Predictions of a model fitted to DFT for real and hypothetical materials (not simulated directly)

ML-r2SCAN+U run on triclinic ordered KMg₀.₅Cd₀.₅CrBr₆ (P1̄, #2) finished: predicted rate of change of the minimum vertical gap with the natural logarithm of volume = 0.01 eV
ML-DFT-r2SCAN run on monoclinic Mg₄Nb₃Zn₃Sn₂Rh₃ (P2₁, #4) finished: predicted rate of change of the minimum vertical gap with the natural logarithm of volume = -0.56 eV
ML-DFT-r2SCAN run on monoclinic KCaF₄ (C2/c, #15) finished: predicted rate of change of the minimum vertical gap with the natural logarithm of volume = 0.15 eV
ML-DFT-r2SCAN run on monoclinic K₂Ga₂S₇ (C2/c, #15) finished: predicted rate of change of the minimum vertical gap with the natural logarithm of volume = -0.05 eV
ML-r2SCAN+U run on CaTi2NbO4 (C2) finished: predicted rate of change of the minimum vertical gap with the natural logarithm of volume = 0.79 eV
ML-r2SCAN+rVV10 run on monoclinic Ce₂NI₃ (C2/m, #12) finished: predicted rate of change of the minimum vertical gap with the natural logarithm of volume = 1.03 eV
ML-DFT-r2SCAN run on monoclinic Sr₃AlP₃ (P2₁/c, #14) finished: predicted rate of change of the minimum vertical gap with the natural logarithm of volume = 1.03 eV
ML-DFT-r2SCAN run on orthorhombic ordered Sc₀.₇₅Al₀.₂₅N (Cmc2₁, #36) finished: predicted rate of change of the minimum vertical gap with the natural logarithm of volume = 1.91 eV